Estimates, from a fitted model

# ML-estimated θ_D [K]
V5Fe2, 520
Hf2CoPd, 230
LaCu, 170
PdOTe [P$\bar{3}$m1, No. 164], 230
Nb$_5$As$_8$, 430
Sn$_{0.9}$Sb$_{0.1}$, 170
ZrCo$_4$As$_{12}$, 420
MgMn$_{5.97}$Fe$_{0.03}$Sn$_6$ [P6/mmm, No. 191], 310
Nb$_{1.64}$V$_{0.36}$, 270
YHoCuP6, 400
CdSn$_{0.75}$Si$_{0.25}$As$_2$, 230
Lu$_6$CoSe$_2$, 200
LaNi$_2$P$_{1.21}$Ge$_{0.79}$, 380
Na2Cd2Te3As4, 170
CuSi$_2$(BO$_4$)$_2$ [Pnma, No. 62], 630
Ta$_{0.95}$Ba$_{0.05}$, 240
Nd(Ge$_3$In)$_4$, 240
Cs$_3$BSb$_2$, 110
LaSe$_3$, 220
ScGeTe$_3$, 190
W$_7$Yb$_3$, 240
Sr$_6$CaSb$_{15}$, 200
LaRuSO$_2$ [Imma, No. 74], 330
TbNi3Al9, 540